# Learned estimates of DFT results

Pt<sub>7</sub>Cu–Ga<sub>2</sub>AsSb (001) interface by ML-r2SCAN with HSE06 band edges (remark: this method failed a lab check) → electron barrier 0.21 eV
WB<sub>2</sub>–GaN (10-10) interface by ML-r2SCAN with HSE06 band edges (remark: this method failed a lab check) → electron barrier 0.58 eV
ScRh–Ge (001) interface by ML-r2SCAN with HSE06 band edges (remark: this method failed a lab check) → electron barrier 0.32 eV
HfRh<sub>3</sub>–c-BN (110) interface by ML-r2SCAN with HSE06 band edges (remark: this method failed a lab check) → electron barrier 2.97 eV
Mg<sub>2</sub>Er–InGaP<sub>2</sub> (001) interface by ML-r2SCAN with HSE06 band edges (remark: this method failed a lab check; 4f levels left out) → electron barrier 0.51 eV
PdPb<sub>2</sub>–Si (110) interface by ML-r2SCAN with HSE06 band edges (remark: this method failed a lab check) → electron barrier 0.65 eV
TiAl3 on Ge(111) by ML-r2SCAN with HSE06 band edges (remark: this method failed a lab check) → electron barrier 0.53 eV
NbRh–Si (001) interface, with Au segregated at the interface by ML-r2SCAN with HSE06 band edges (remark: this method failed a lab check) → electron barrier 0.56 eV
PdSb on InGaP2(001) by ML-r2SCAN with HSE06 band edges (remark: this method failed a lab check) → electron barrier 0.95 eV
ScNiSi–Si (001) interface, with Ti segregated at the interface by ML-r2SCAN with HSE06 band edges (remark: this method failed a lab check) → electron barrier 0.28 eV
Mo<sub>2</sub>B–F-terminated diamond (111) interface by ML-r2SCAN with HSE06 band edges (remark: this method failed a lab check) → electron barrier 0.73 eV
MgEr–AlN (000-1) interface by ML-r2SCAN with HSE06 band edges (remark: this method failed a lab check; 4f levels left out) → electron barrier 1.74 eV
Sc<sub>2</sub>Pt–AlGaN<sub>2</sub> (10-10) interface by ML-r2SCAN with HSE06 band edges (remark: this method failed a lab check) → electron barrier 1.69 eV
ZrGe on F-terminated diamond(111) by ML-r2SCAN with HSE06 band edges (remark: this method failed a lab check) → electron barrier 0.61 eV
ZrNi<sub>3</sub>–6H-SiC (0001) interface by ML-r2SCAN with HSE06 band edges (remark: this method failed a lab check) → electron barrier 1.23 eV
ScCo–c-BN (110) interface by ML-r2SCAN with HSE06 band edges (remark: this method failed a lab check) → electron barrier 2.97 eV
YGe–c-BN (110) interface by ML-r2SCAN with HSE06 band edges (remark: this method failed a lab check) → electron barrier 2.59 eV
ScNiSi–ZnO (10-10) interface by ML-r2SCAN with HSE06 band edges (remark: this method failed a lab check) → electron barrier -0.21 eV
Ni<sub>3</sub>B–AlGaN<sub>2</sub> (0001) interface by ML-r2SCAN with HSE06 band edges (remark: this method failed a lab check) → electron barrier 2.07 eV
MoIr–AlAs (001) interface by ML-r2SCAN with HSE06 band edges (remark: this method failed a lab check) → electron barrier 0.89 eV
VNi3 on AlGaN2(000-1) by ML-r2SCAN with HSE06 band edges (remark: this method failed a lab check) → electron barrier 2.01 eV
IrGe–AlN (0001) interface by ML-r2SCAN with HSE06 band edges (remark: this method failed a lab check) → electron barrier 3.03 eV
LaNi<sub>3</sub>–Ga<sub>2</sub>AsP (001) interface by ML-r2SCAN with HSE06 band edges (remark: this method failed a lab check) → electron barrier 0.79 eV
TaV<sub>2</sub>–AlN (10-10) interface by ML-r2SCAN with HSE06 band edges (remark: this method failed a lab check) → electron barrier 2.47 eV
MoN on diamond(110) by ML-r2SCAN with HSE06 band edges (remark: this method failed a lab check) → electron barrier 4.14 eV
Zn on 3C-SiC(110) by ML-r2SCAN with HSE06 band edges (remark: this method failed a lab check) → electron barrier 0.73 eV
Ti<sub>2</sub>In<sub>5</sub>–β-Ga<sub>2</sub>O<sub>3</sub> (001) interface by ML-r2SCAN with HSE06 band edges (remark: this method failed a lab check) → electron barrier 0.13 eV
Gd3Si5 on ZnO(000-1) by ML-r2SCAN with HSE06 band edges (remark: this method failed a lab check; 4f levels left out) → electron barrier -0.20 eV
TiS–Ge (001) interface by ML-r2SCAN with HSE06 band edges (remark: this method failed a lab check) → electron barrier 0.62 eV
YB2 on AlGaSb2(110) by ML-r2SCAN with HSE06 band edges (remark: this method failed a lab check) → electron barrier 0.44 eV
Hf<sub>4</sub>CuSi<sub>4</sub>–CdS (000-1) interface by ML-r2SCAN with HSE06 band edges (remark: this method failed a lab check) → electron barrier 0.37 eV
Nb<sub>3</sub>Rh–β-Ga<sub>2</sub>O<sub>3</sub> (-201) interface by ML-r2SCAN with HSE06 band edges (remark: this method failed a lab check) → electron barrier -0.13 eV